Learned estimates of DFT results for materials that may not exist (not calculations):

We ran ML-PBEsol+U on Hf6Cu2AsI4O8 [P-1] (remark: without LO-TO splitting) and found that its top zone-centre optical mode is 673 cm⁻¹.